Wherever a method is named below, the value is a machine-learned estimate of what it would give, not a calculation or measurement. Some random noise has been added.

Using ML-HSE06, we find that the binding energy (energy released when two neutral defects form a neutral pair) for a pair of adjacent defects in SiGe (F-43m) comprising vanadium substituting for Si and Al at an interstitial site is about 1.59 eV.
For a complex of substitutional Pd on the Zn site and Se substituting for O at nearest-neighbour separation in wurtzite ZnO, the binding energy (energy released when two neutral defects form a neutral pair) expected from ML-HSE06 is about 1.1 eV.
Q: What is the ML-HSE06 pair binding energy (energy of the isolated neutral defects minus that of the neutral pair) for an extra N atom between lattice sites and one Zn atom in an interstitial position side by side in SiGe (F-43m)? A: 1.53 eV.
Turning to an interstitial H atom at the junction of YB2 and Si(111) (remark: an idealized interface), the ML-r2SCAN segregation energy (best interface site versus semiconductor bulk, negative values favour pile-up) amounts to -1.49 eV.
Turning to tetragonal SrTiO3 with Ca at a site normally held by Sr sitting right next to an empty O lattice site (remark: all defects neutral), the ML-HSE06 defect-defect binding energy amounts to 0.6 eV.
Modelling the Ti_i defect as a nearest neighbour of interstitial Na in fluorite CeO2 (remark: all defects neutral) with ML-HSE06, one finds that the pairwise binding energy is about 1.06 eV.
